# Values estimated by a neural network for possibly hypothetical materials (not calculations)

Formula & Symmetry & System & Functional & Remark & Result \\
\hline
calcium scandium germanate garnet & - & - & ML-HSE06 hybrid DFT & - & electronic permittivity 3.34 \\
orthorhombic PtGe(001) covered by trigonal MgI2(0001), coincidence cell 3 & - & - & ML-r2SCAN+rVV10 & this method failed a lab check & work of separation 0.28 J/m² \\
HfBi2BeS6 & #146 & - & ML-HSE06 hybrid DFT & - & predicted band gap 2.17 eV \\
Zr3NbPo8 & #160 & - & ML-r2SCAN meta-GGA & - & plasma frequency 1.73 eV \\
SrAg3Ge2 & C2/m & Ge migration by the vacancy mechanism, path: the easiest & ML-r2SCAN on a learned potential's paths & - & migration barrier 0.88 eV \\
melt-quenched amorphous P0.91Mg0.09O2.365 & - & - & ML-r2SCAN+rVV10 & a learned potential made the glass & density 2.55 g/cm³ \\
Mn2BaS4 & #11 & - & ML-r2SCAN meta-GGA & - & static permittivity 16.5 \\
R-3m KHoS2(10-14) on R-3 BaSnF6(01-12) & - & - & ML-r2SCAN+rVV10 & this method failed a lab check & work of separation 0.63 J/m² \\
Mg4Te3Se & #215 & F(Se) center & ML-HSE06 hybrid DFT & further charges may be stable & transition level above valence band (+1/0) 2.38 eV \\
interface between TiN(001) and Na2O(111) (antifluorite structure) & - & - & ML-r2SCAN+rVV10 & this method failed a lab check & work of separation 0.62 J/m² \\
melt-quenched amorphous Sb28Se33Si15Te24 & - & - & ML-r2SCAN+D3 & a learned potential made the glass & formation energy -0.15 eV/atom \\
Mn2LaAsN2(1 0 1) & #11 & - & ML-r2SCAN meta-GGA & - & surface energy 0.88 J/m2 \\